According to ML-r2SCAN+rVV10, P4/mmm TiAl(110) on Pm-3n V3Si(100) (remark: this method failed a lab check) has a work of separation per unit area of 3.83 J/m^2.

At the ML-HSE06 level, Be4(As2Se6)3 (space group P-1) shows an estimated energy band gap of 1.64 eV.

At the ML-r2SCAN+rVV10 with HSE06 band edges level, I4/mcm FeSn2(100) on R-3c GaF3(0001) (remark: this method failed a lab check) shows an electron barrier height of 1.80 eV.

According to ML-r2SCAN+U, Sr8Hf3Co3NiO22 (space group R3m) has a ħω_p of 1.13 eV.

According to ML-r²SCAN, Sc6BNi5 (space group Cmmm) has a ħω_p of 4.53 eV.

At the ML-r2SCAN+U level, CaLaAg2O6 (space group Pc) shows a me* of 2.49 mₑ.

According to ML-r2SCAN on a learned potential's paths, Ge diffusion via vacancies in nickel digermanide (space group Cmcm) (path: the easiest) has a migration barrier Em of 0.40 eV.

According to ML-r²SCAN, SrCaSi2N4 (space group I-4) (remark: without LO-TO splitting) has a top zone-centre optical mode of 946 cm^-1.

According to ML-r²SCAN, MgTa2VN4 (space group P3m1) has an estimated energy band gap of 0.00 eV.

According to ML-r²SCAN, a-Sb0.54Te0.35Ga0.11 (remark: a learned potential made the glass) has an ε(0) of 39.3.

At the ML-r²SCAN level, lithium formate monohydrate (CH3LiO3) shows a bulk modulus K of 22.7 GPa.

According to ML-r2SCAN+rVV10, the U–Pu exchange defect in Na2UPuSe4 (space group P2/m) (charge: 0) has an E_f (close antisite pair) of 0.36 eV.